Properties predicted by machine learning for possibly hypothetical materials (not simulated directly):

We ran ML-r²SCAN on Nb5Cr4Al (#123) (remark: probably metallic, and in good metals electrons carry most of the heat) and found that its minimum lattice thermal conductivity κ_min is 1.0 W/m-K. We ran ML-r²SCAN on ScCu2H2Se3O7 (#1) and found that its minimum lattice thermal conductivity κ_min is 0.8 W/m-K. We ran ML-r²SCAN on Tl2PbNi(NO2)6 (Fmmm) and found that its minimum lattice thermal conductivity κ_min is 0.66 W/m-K. We ran ML-r²SCAN on MgZn8Ga6Ag (#24) (remark: probably metallic, and in good metals electrons carry most of the heat) and found that its minimum lattice thermal conductivity κ_min is 0.65 W/m-K. When Ta2Au2Al2C (P-3m1) is calculated with ML-r²SCAN (remark: probably metallic, and in good metals electrons carry most of the heat), the minimum lattice thermal conductivity κ_min is 0.82 W/m-K. We ran ML-r²SCAN on CeCoB14 (Immm) (remark: probably metallic, and in good metals electrons carry most of the heat) and found that its minimum lattice thermal conductivity κ_min is 3.1 W/m-K. When C10H8Br2N2Pb (#15) is calculated with ML-r2SCAN+rVV10, the minimum lattice thermal conductivity κ_min is 0.51 W/m-K. When SnTaSe2 (#187) is calculated with ML-r²SCAN (remark: probably metallic, and in good metals electrons carry most of the heat), the minimum lattice thermal conductivity κ_min is 0.49 W/m-K. When Sc4GeW3 (#123) is calculated with ML-r²SCAN (remark: probably metallic, and in good metals electrons carry most of the heat), the minimum lattice thermal conductivity κ_min is 0.77 W/m-K. We ran ML-r²SCAN on Th2FeRhNi4 (#38) (remark: probably metallic, and in good metals electrons carry most of the heat) and found that its minimum lattice thermal conductivity κ_min is 0.71 W/m-K. When Ga6Ni6Ge8Pd11 (#12) is calculated with ML-r²SCAN (remark: probably metallic, and in good metals electrons carry most of the heat), the minimum lattice thermal conductivity κ_min is 0.9 W/m-K. We ran ML-r2SCAN+rVV10 on K2Pt3SnSe6 (P-3m1) and found that its minimum lattice thermal conductivity κ_min is 0.37 W/m-K. When Ca6Ag5Au (Cmmm) is calculated with ML-r²SCAN (remark: probably metallic, and in good metals electrons carry most of the heat), the minimum lattice thermal conductivity κ_min is 0.45 W/m-K. When La2IrPd2 (C2/m) is calculated with ML-r²SCAN (remark: probably metallic, and in good metals electrons carry most of the heat), the minimum lattice thermal conductivity κ_min is 0.44 W/m-K. When YbAl2Ge2 (#164) is calculated with ML-r²SCAN (remark: probably metallic, and in good metals electrons carry most of the heat), the minimum lattice thermal conductivity κ_min is 0.73 W/m-K. When Sr2ScPd3As4 (#12) is calculated with ML-r²SCAN (remark: probably metallic, and in good metals electrons carry most of the heat), the minimum lattice thermal conductivity κ_min is 0.64 W/m-K. When NbPdPt3 (#63) is calculated with ML-r²SCAN (remark: probably metallic, and in good metals electrons carry most of the heat), the minimum lattice thermal conductivity κ_min is 0.83 W/m-K. When CaLaPt8Ir2 (#166) is calculated with ML-r²SCAN (remark: probably metallic, and in good metals electrons carry most of the heat), the minimum lattice thermal conductivity κ_min is 0.71 W/m-K. We ran ML-r²SCAN on Y3Pt4In4 (#71) (remark: probably metallic, and in good metals electrons carry most of the heat) and found that its minimum lattice thermal conductivity κ_min is 0.48 W/m-K. When CdCuMg14O16 (Pmmm) is calculated with ML-r²SCAN, the minimum lattice thermal conductivity κ_min is 2.4 W/m-K. When Y2Pt2In (#127) is calculated with ML-r²SCAN (remark: probably metallic, and in good metals electrons carry most of the heat), the minimum lattice thermal conductivity κ_min is 0.56 W/m-K. When PtBe12 (#139) is calculated with ML-r²SCAN (remark: probably metallic, and in good metals electrons carry most of the heat), the minimum lattice thermal conductivity κ_min is 2.2 W/m-K. When BiInO2 (#166) is calculated with ML-r²SCAN (remark: probably metallic, and in good metals electrons carry most of the heat), the minimum lattice thermal conductivity κ_min is 0.77 W/m-K. When TiZrCAs (#186) is calculated with ML-r²SCAN (remark: probably metallic, and in good metals electrons carry most of the heat), the minimum lattice thermal conductivity κ_min is 1.4 W/m-K. We ran ML-r²SCAN on La2Pu2Si7Ni16Pt3 (#111) (remark: probably metallic, and in good metals electrons carry most of the heat) and found that its minimum lattice thermal conductivity κ_min is 1.0 W/m-K. We ran ML-r²SCAN on Ga3O4 (#12) and found that its minimum lattice thermal conductivity κ_min is 1.4 W/m-K. We ran ML-r2SCAN+rVV10 on Ag3Sc3MnSe8 (#166) (remark: probably metallic, and in good metals electrons carry most of the heat) and found that its minimum lattice thermal conductivity κ_min is 0.51 W/m-K. We ran ML-r²SCAN on Cu2BeGeS4 (#121) and found that its minimum lattice thermal conductivity κ_min is 1.1 W/m-K. We ran ML-r²SCAN on Ti2Co2Ni2ZnAg (#115) (remark: probably metallic, and in good metals electrons carry most of the heat) and found that its minimum lattice thermal conductivity κ_min is 1.2 W/m-K. We ran ML-r²SCAN on La3RuIn3Ge2 (#189) (remark: probably metallic, and in good metals electrons carry most of the heat) and found that its minimum lattice thermal conductivity κ_min is 0.59 W/m-K. We ran ML-r²SCAN on Hf3Mn6As3P (#62) (remark: probably metallic, and in good metals electrons carry most of the heat) and found that its minimum lattice thermal conductivity κ_min is 1.0 W/m-K. We ran ML-r²SCAN on Pd8Be7 (#221) (remark: probably metallic, and in good metals electrons carry most of the heat) and found that its minimum lattice thermal conductivity κ_min is 1.2 W/m-K.